Surrogate-model predictions

Si, Pd–Mo complex (Pd_Si–Mo_Si) | ML-predicted HSE06 | binding energy (positive if they attract) (Mo_Si(0) + Pd_Si(0) → Mo_Si–Pd_Si(0)) 1.28 eV
bixbyite In2O3 [Ia-3], P on In's site next to Zr on In's site | ML-predicted HSE06 | binding energy (positive if they attract) (between neutral defects) 0.39 eV
monoclinic ZrO2 [P21/c], vacancy of Zr next to interstitial N | surrogate HSE06 (remark: shallow levels aren't counted) | transition level above valence band (+3/+1) 0.98 eV
rutile TiO2 [P42/mnm], As on Ti's site next to Ga on Ti's site | estimated HSE06 | binding energy (positive if they attract) (As_Ti(+1) + Ga_Ti(+1) → As_Ti–Ga_Ti(+2)) 0.16 eV
β-Ga2O3, Cu–Mg complex (Cu_i–Mg_Ga) | ML-predicted HSE06 | binding energy (positive if they attract) (Mg_Ga(-1) + Cu_i(+2) → Mg_Ga–Cu_i(+1)) 1.12 eV
BN [F-43m], Be on B's site next to Hf on B's site | ML-predicted HSE06 | binding energy (positive if they attract) (Be_B(-1) + Hf_B(+1) → Be_B–Hf_B(0)) 0.83 eV
α-Al2O3, Be–Nb complex (Be_i–Nb_Al) | surrogate HSE06 (remark: shallow levels aren't counted) | transition level above valence band (+4/+3) 3.09 eV
rutile GeO2, interstitial I diffusion, 3+ charge state | ML-predicted HSE06 | migration barrier 1.63 eV
monoclinic HfO2 [P21/c], F on O's site next to interstitial Co | ML-estimated HSE06 (remark: shallow levels aren't counted) | transition level above valence band (+4/+3) 1.06 eV
rhombohedral perovskite LaAlO3, Lu–Cu complex (Lu_La–Cu_La) | estimated HSE06 (remark: shallow levels aren't counted) | transition level below conduction band (+1/0) 4.97 eV
Ga1 N1, pair made of an interstitial vanadium atom and an interstitial Ni atom | ML-predicted HSE06 | binding energy (positive if they attract) (Ni_i(0) + vanadium_i(+1) → Ni_i–vanadium_i(+1)) 0.61 eV
rutile SnO2 [P42/mnm], Mg on Sn's site next to Si on Sn's site | ML-estimated HSE06 (remark: shallow levels aren't counted) | transition level above valence band (0/-1) 1.15 eV
3C-SiC, vacancy-mediated F diffusion on the Si sublattice, 2- charge state | surrogate r2SCAN | migration barrier 5.22 eV
Te1 Zn1, vacancy–F complex (V_Zn–F_Te) | ML-estimated HSE06 | binding energy (positive if they attract) (F_Te(+1) + v_Zn(0) → F_Te–v_Zn(+1)) 0.79 eV
Al1 N1, interstitial Ta diffusion, 5+ charge state | surrogate HSE06 | migration barrier 2.35 eV
ordered Hf0.5Zr0.5O2 [Pc], O–Mg complex (O_i–Mg_Zr), atomically ordered alloy | surrogate HSE06 | binding energy (positive if they attract) (Fermi level at the conduction band's bottom) -0.12 eV
α-quartz SiO2 [P3_221], Be–Ge complex (Be_i–Ge_Si) | surrogate HSE06 | binding energy (positive if they attract) (Ge_Si(0) + Be_i(0) → Ge_Si–Be_i(0)) 1.34 eV
HfSiO4 [I41/amd], Na on Hf's site next to Y on Hf's site | surrogate HSE06 | binding energy (positive if they attract) (between neutral defects) 0.64 eV
cubic ZnS, N–N complex (N_i–N_S) | estimated HSE06 | binding energy (positive if they attract) (N_S(-1) + N_i(-1) → N_S–N_i(-2)) -0.05 eV
Ga1 Sb1, Li–In complex (Li_Ga–In_Ga) | estimated HSE06 | binding energy (positive if they attract) (between neutral defects) -0.04 eV
zinc-blende Si0.5Ge0.5 [F-43m], F–Mg complex (F_i–Mg_Si), atomically ordered alloy | ML-estimated HSE06 (remark: shallow levels aren't counted) | transition level above valence band (+1/0) 0.07 eV
beta-Si3N4 [P63/m], Ti on Si's site next to Zn on Si's site | ML-HSE06 | binding energy (positive if they attract) (Ti_Si(-1) + Zn_Si(-2) → Ti_Si–Zn_Si(-3)) -1.07 eV
CuAu-I ordered In0.5Ga0.5As [P-4m2], Li–As complex (Li_In–As_Ga), atomically ordered alloy | ML-HSE06 | binding energy (positive if they attract) (Fermi level at mid-gap) 1.16 eV
Cd1 Te1, Te–Sn complex (Te_Cd–Sn_Cd) | ML-estimated HSE06 | binding energy (positive if they attract) (between neutral defects) 0.21 eV
As1 Ga1, Si–Cl complex (Si_As–Cl_As) | ML-HSE06 | binding energy (positive if they attract) (Fermi level at the conduction band's bottom) 0.17 eV
Ga1 P1, Ti–Ag complex (Ti_Ga–Ag_Ga) | ML-predicted HSE06 (remark: shallow levels aren't counted) | transition level above valence band (+1/0) 0.01 eV
In1 P1, Sb–As complex (Sb_In–As_In) | ML-predicted HSE06 | binding energy (positive if they attract) (As_In(+2) + Sb_In(+2) → As_In–Sb_In(+4)) -1.06 eV
N2 O1 Si2 [Cmc2_1], Y–Al complex (Y_Si–Al_Si) | estimated HSE06 (remark: shallow levels aren't counted) | transition level above valence band (+1/0) 0.42 eV
ZrN [Fm-3m], Bi migration by the vacancy mechanism, rock-salt, on N's site, paired with a vacancy of N | ML-r2SCAN | migration barrier 4.21 eV
Ga1 In1 O4 Zn1 [P2/m], Se–F complex (Se_O–F_O), atomically ordered alloy | estimated HSE06 | binding energy (positive if they attract) (Fermi level at mid-gap) 0.19 eV
Cu2 O1 [Pn-3m], Cr–Cl complex (Cr_i–Cl_O) | estimated HSE06 (remark: shallow levels aren't counted) | transition level above valence band (+2/+1) 0.03 eV
bulk 2H-WSe2, interstitial Mo diffusion, 2+ charge state | ML-predicted r2SCAN | migration barrier 1.33 eV